Estimates, from a fitted model

# ML-estimated thermal conductivity [W/(m K)]
BaGe2Ga2, 13.3
BrH10C12O, 3.11
Sr1.004Mg0.982Sc0.011Mn0.0027Ge0.0003C2S6, 1.55
BaCu1.95Ag0.05S2, 0.63
InLu3O6, 7.7
BiRb9Se6, 0.55
Cs4GaSbCl12, 0.51
La2Co0.95Mn0.05PtO6, 2.72